Compound  Space group  System  Theory  Remark  Transition level above valence band (0/-1) [eV]
orthorhombic ordered CdAs<sub>0.5</sub>P<sub>0.5</sub>  P2<sub>1</sub>2<sub>1</sub>2<sub>1</sub>, No. 19  Si at the P position (Si<sub>P</sub>)  ML-r2SCAN with HSE06 band edges  further charges may be stable  0.0